{"compound": "melt-quenched amorphous Zr61Si24B8Nb7", "method": "ML-r²SCAN", "remark": "a learned potential made the glass", "material density [g/cm^3]": 5.99}